Approximate values from a learned model for real and hypothetical materials (not first-principles results).

ML-r²SCAN run on Nd2NBr3 in Pbcn finished: electronic permittivity = 4.50
ML-r²SCAN run on crystalline Mo3TaN4 on amorphous HfSiO4 (remark: a learned potential made the glass; this method failed a lab check) finished: effective work function = 4.10 eV